# Values estimated by a neural network for materials that may not exist

monoclinic ZrO2(110)/orthorhombic GeS(100) heterointerface | ML-r2SCAN+rVV10 with HSE06 band edges | VBM of ZrO2 relative to GeS: -2.8 eV
cubic CsF(110)/orthorhombic Bi2MoO6(120) heterointerface, coincidence cell 2 | ML-r2SCAN+rVV10 with HSE06 band edges | VBM of CsF relative to Bi2MoO6: -1.2 eV
orthorhombic Zn2PN3(100)/cubic Si(110) heterointerface, coincidence cell 2 | ML-r2SCAN+rVV10 with HSE06 band edges | VBM of Zn2PN3 relative to Si: -1.9 eV
orthorhombic Zn2SnO4(001) [spinel (100)]/tetragonal Si3Ge(112) [diamond structure (110)] heterointerface | ML-r2SCAN+rVV10 with HSE06 band edges | VBM of Zn2SnO4 relative to Si3Ge: -2.5 eV